# Neural-network predictions for possibly hypothetical materials (not simulated directly)

| compound | space group | system | functional | result |
|---|---|---|---|---|
| rhombohedral NiCrO3 | R-3, rhombohedral | temperature: 300 K | ML-r2SCAN | κL (isotopically pure) 17.2 W/(m K) |
| triclinic Ba7Dy8TaNbO24 | P-1, triclinic | temperature: 300 | ML-r2SCAN | direction-averaged phonon thermal conductivity of the isotopically pure crystal at 300 K from the Boltzmann transport equation with r2SCAN 1.83 W/(m K) |
| rhombohedral Rb3Li10Mg2InS10 | R-3m, rhombohedral | temperature: 300 | ML-r2SCAN | direction-averaged phonon thermal conductivity of the isotopically pure crystal at 300 K from the Boltzmann transport equation with r2SCAN 2.44 W/(m K) |
| monoclinic Ni2GeO3 | C2/m, monoclinic | temperature: 300 | ML-r2SCAN | direction-averaged phonon thermal conductivity of the isotopically pure crystal at 300 K from the Boltzmann transport equation with r2SCAN 8.6 W/(m K) |
| rhombohedral Mg2NbMoO6 | R3, rhombohedral | temperature: 300 K | ML-r2SCAN+U | κL (isotopically pure) 9.0 W/(m K) |
| orthorhombic InSnO(BO3) | Pnma, orthorhombic | temperature: 300 K | ML-r2SCAN | κL (isotopically pure) 4.5 W/(m K) |
| orthorhombic Fr4FeCo3O8 | Cmcm, orthorhombic | temperature: 300 K | ML-r2SCAN+U | κL (isotopically pure) 1.49 W/(m K) |
| BaAs2O6 | C2 | at 300 K | ML-r2SCAN | κL (isotopically pure) 1.54 W/(m K) |